Estimates for ideal, clean interfaces

| formula | method | remark | W_sep [J m⁻²] |
|---|---|---|---|
| ScNi2(111)/rhombohedral Al2O3(0001) stack | estimated r2SCAN+rVV10 | this method failed a lab check: work of separation | 3.3 |
| MgPd(110)/t-ZrO2(100) stack | estimated r2SCAN+rVV10 | this method failed a lab check: work of separation | 1.3 |
| SrMg(100)/Ca3SnO(100) stack | estimated r2SCAN+rVV10 | this method failed a lab check: work of separation | 1 |
| I4/mcm Ta2Si(112) on P-3m1 Sc2C(10-10) | estimated r2SCAN+rVV10 | - | 2.8 |
| FePt(100)/TaSi2(0001) stack | estimated r2SCAN+rVV10 | - | 4.4 |
| Fm-3m Al(100) on P4132 Ta3Al2C(110) | estimated r2SCAN+rVV10 | - | 3.3 |
| I41/amd Sn(100) on Pnma Ni2Ge(101) | estimated r2SCAN+rVV10 | - | 2.1 |
| Fd-3m HfW2(111) on Fddd RuGa2(001) | estimated r2SCAN+rVV10 | this method failed a lab check: work of separation | 4.4 |
| ThIr5(10-10)/Au(100) stack | estimated r2SCAN+rVV10 | - | 3.2 |
| Nb2B3(010)/NiF2(110) stack | estimated r2SCAN+rVV10 | this method failed a lab check: work of separation | 1.3 |
| NdTe(100)/HoTl(111) stack | estimated r2SCAN+rVV10 | - | 1.3 |
| P4/mcc NbTe4(100) on Fm-3m Li2Te(110) | estimated r2SCAN+rVV10 | this method failed a lab check: work of separation | 0.4 |
| Ca2Ge(001)/Y2SiO5(11-1) stack | estimated r2SCAN+rVV10 | - | 1.2 |
| CuTe(001)/NbSb2(10-1) stack | estimated r2SCAN+rVV10 | - | 0.3 |
| ThP(100)/Hf2Si(101) stack | estimated r2SCAN+rVV10 | - | 2.4 |
| P63/mmc BaAgSb(10-12) on P-1 Te3SeO8(001) | estimated r2SCAN+rVV10 | - | 0.6 |
| InSe(0001) [P6_3/mmc]/SrZn2P2(0001) stack | estimated r2SCAN+rVV10 | - | 0.5 |
| CoSi2(111)–CuAu(101) interface | estimated r2SCAN+rVV10 | this method has passed no lab check, and failed one on pairs that react | 2.8 |
| MoC(10-10)/AgInSe2(110) stack | estimated r2SCAN+rVV10 | this method failed a lab check: work of separation | 1.2 |
| Pd3Sn(110)/AuZn(110) stack | estimated r2SCAN+rVV10 | - | 3 |
| ZrSi(010)/Ti2GaC(0001) stack | estimated r2SCAN+rVV10 | - | 4.4 |
| Zr5Si3(10-10)/Ni2Si(100) stack | estimated r2SCAN+rVV10 | - | 4.4 |
| F-43m ZnTe(110) on Fm-3m CaSe(100) | estimated r2SCAN+rVV10 | - | 0.4 |
| Ta2B(001)/InGaAs2(100) [zincblende (110)] stack | estimated r2SCAN+rVV10 | this method failed a lab check: work of separation | 2.7 |